# Estimates from a network trained on simulations (not simulated directly)

| compound | method | remark | n-type SBH [eV] |
|---|---|---|---|
| Ti₃Pt₅/gallium phosphide (100) | ML-r²SCAN with HSE06 band edges | this method failed a lab check | 1.10 |
| Pt₃Ga/gallium antimonide (110) | ML-r²SCAN with HSE06 band edges | this method failed a lab check | 0.41 |
| YZn₃/3C-SiC(110) | ML-r²SCAN with HSE06 band edges | this method failed a lab check | 0.69 |
| NbRh/gallium nitride (10-10) | ML-r²SCAN with HSE06 band edges | this method failed a lab check | 0.80 |
| V2C on InAlP2(001) | ML-r²SCAN with HSE06 band edges | this method failed a lab check | 1.02 |
| WIr/diamond(110) | ML-r²SCAN with HSE06 band edges | this method failed a lab check | 4.40 |
| MgAu/aluminum arsenide (001) | ML-r²SCAN with HSE06 band edges | this method failed a lab check | 0.89 |
| PdCu3 on Ge(110) | ML-r²SCAN with HSE06 band edges | this method failed a lab check | 0.56 |
| Zr2Si on ZnO(0001) | ML-r²SCAN with HSE06 band edges | this method failed a lab check | -0.54 |
| zinc/gallium nitride (10-10) | ML-r²SCAN with HSE06 band edges | this method failed a lab check | 1.08 |
| TiRu/diamond(100) | ML-r²SCAN with HSE06 band edges | this method failed a lab check | 4.16 |
| ZrPd₃/gallium nitride (10-10) | ML-r²SCAN with HSE06 band edges | this method failed a lab check | 0.93 |
| Ta₂Ni/H-terminated diamond(110) | ML-r²SCAN with HSE06 band edges | this method failed a lab check | 4.75 |
| dizirconium silicide/diamond(110) | ML-r²SCAN with HSE06 band edges | this method failed a lab check | 4.29 |
| chromium monoboride/AlGaN₂(10-10) | ML-r²SCAN with HSE06 band edges | this method failed a lab check | 1.74 |
| NbZn₃/In₂AsP(001) | ML-r²SCAN with HSE06 band edges | this method failed a lab check | -0.04 |
| titanium monoboride/H-terminated diamond(110) | ML-r²SCAN with HSE06 band edges | this method failed a lab check | 4.91 |
| PdSn/AlGaN₂(000-1) | ML-r²SCAN with HSE06 band edges | this method failed a lab check | 2.64 |
| LaZn/SiGe(100) | ML-r²SCAN with HSE06 band edges | this method failed a lab check | 0.33 |
| cobalt distannide/AlGaN₂(10-10) | ML-r²SCAN with HSE06 band edges | this method failed a lab check | 1.99 |
| Ti₃Ir/gallium nitride (000-1) | ML-r²SCAN with HSE06 band edges | this method failed a lab check | 0.75 |
| Pt₃Te₄/germanium(111) | ML-r²SCAN with HSE06 band edges | this method failed a lab check | 0.71 |
| CaGe/AlGaN₂(0001) | ML-r²SCAN with HSE06 band edges | this method failed a lab check | 1.02 |
| chromium/silicon(110) | ML-r²SCAN with HSE06 band edges | this method failed a lab check | 0.45 |
| ScPd₃/cadmium selenide (0001) | ML-r²SCAN with HSE06 band edges | this method failed a lab check | -0.37 |
| TaPd₃/α-Ga₂O₃(0001) | ML-r²SCAN with HSE06 band edges | this method failed a lab check | 0.85 |
| vanadium disilicide/zinc oxide (10-10) | ML-r²SCAN with HSE06 band edges | this method failed a lab check | -0.15 |
| LaGa₂/O-terminated diamond(100) | ML-r²SCAN with HSE06 band edges | this method failed a lab check | 3.97 |
| ErZn₁₂/Ga₂AsSb(110) | ML-r²SCAN with HSE06 band edges | this method failed a lab check; 4f levels left out | 0.09 |
| scandium trialuminide/4H-SiC(000-1) | ML-r²SCAN with HSE06 band edges | this method failed a lab check | 2.15 |
| ZrN on Si(111) | ML-r²SCAN with HSE06 band edges | this method failed a lab check | 0.45 |
| RuB2 on ZnTe(001) | ML-r²SCAN with HSE06 band edges | this method failed a lab check | 1.16 |